Crystal	Space group	Case	Functional	Remark	Result
Cs4HgSb2	R-3m	-	ML-r²SCAN+rVV10	-	effective mass of holes 1.5 mₑ
amorphous phosphorus pentoxide	-	-	ML-r²SCAN with HSE06's shift	a learned potential made the glass; this method failed a lab check	predicted band gap energy by the Tauc method 7.1 eV
rhombohedral RaZrO3	R3c	at T = 300 K	ML-r2SCAN meta-GGA	-	isotope-pure lattice thermal conductivity (LTC) 5 W m⁻¹ K⁻¹
orthorhombic Na2PO3	Cmc2_1	-	ML-r2SCAN meta-GGA	-	r2SCAN-calculated ε_inf 2.3
Ag8Au2Zn	C2/m	-	ML-r2SCAN meta-GGA	-	intraband plasma frequency 7.8 eV
a-As-Se-Te (40 at.% Se and 17 at.% Te, balance As)	-	-	an ML model of a learned potential	-	mass density 4.6 g/cc
cubic Y3VTe4P3	I-43m	-	ML-r2SCAN meta-GGA	-	bulk elastic modulus 60 GPa
tetragonal Ag4SiO4(110) covered by cubic Tl2PtCl6(100)	-	-	ML-r²SCAN+rVV10	this method failed a lab check	separation work 0.5 J/m2
TiSb2/GaSb(100) Schottky junction	-	-	ML-r²SCAN with HSE06 band edges	this method failed a lab check	Schottky barrier height for electrons 0.4 eV
La3MgAlS7	P63	Mg on Al's site	ML-r²SCAN with HSE06 band edges	further charges may be stable	(0/+) defect level above the top of the valence band 0.3 eV
monoclinic AlMoAs3O11	C2/c	-	ML-r²SCAN+U	-	ion-clamped dielectric constant 3.3
interface between amorphous Al0.5Ca0.5O0.76N0.33 and 4H-SiC	-	-	ML-r²SCAN with hybrid band edges	a learned potential made the glass; this method failed a lab check	conduction band offset ΔE_c (positive if lower in the semiconductor) 0.0 eV
C44H22F4N4	P-1	-	ML-r²SCAN+rVV10	-	effective mass of holes 3 mₑ
Ti3OC3	I-43m	-	ML-r2SCAN meta-GGA	-	ħω_p (r²SCAN) 1.9 eV
hexagonal Mg4Si3H2F22	P6_3	-	ML-r2SCAN meta-GGA	-	conduction-band effective mass 0.6 mₑ
tetragonal ZrH2(101) on top of monoclinic NdS2(100)	-	-	ML-r²SCAN+rVV10 with HSE06 band edges	this method failed a lab check; 4f levels left out	Schottky barrier height for electrons -0.4 eV
amorphous Zr61Ti19Ni10Ta10 oxynitride with 45% N	-	-	ML-r²SCAN+rVV10	a learned potential made the glass	energy of formation -2.5 eV atom⁻¹
rock-salt LiI(110) grown on tetragonal SrMoO4(001)	-	-	ML-r²SCAN+rVV10 with HSE06 band edges	-	valence band offset ΔE_v (positive if lower in the substrate) 2.6 eV
tetragonal TbFeO4	I4_122	-	ML-r²SCAN+U and HSE06	-	ion-clamped dielectric constant 5.3
crystalline MoNbN2/amorphous SiO2 stack	-	-	ML-r2SCAN meta-GGA	a learned potential made the glass	unrelaxed W_ad 1.0 J/m2
LaNiO2	P4/mmm	O migration by the vacancy mechanism, path: the easiest	ML-r²SCAN+U on a learned potential's paths	-	E_m 0.9 eV
hexagonal GaN(10-10) covered by tetragonal Ba2Nb5O9(001)	-	-	ML-r²SCAN+rVV10	this method failed a lab check	separation work 1.5 J/m2
NaCAu5	I-4m2	(100) surface	ML-r2SCAN meta-GGA	-	DFT-r2SCAN COOH adsorption energy -1.0 eV
Fd-3m TiW(100) [bcc (100)] on I41/amd TiO2(101)	-	-	ML-r²SCAN+rVV10 with HSE06 band edges	this method failed a lab check	Schottky barrier height for electrons 0.2 eV